Surrogate-model predictions

With ML-r2SCAN+rVV10, we obtain for hexagonal Ru(0001) on cubic CsPbCl₃(110) (remark: this method failed a lab check: work of separation) a W_sep of 0.98 J m⁻².
With ML-r2SCAN+rVV10, we obtain for body-centered cubic Li(111) on cubic SrF₂(111) (remark: this method failed a lab check: work of separation) a W_sep of 0.69 J m⁻².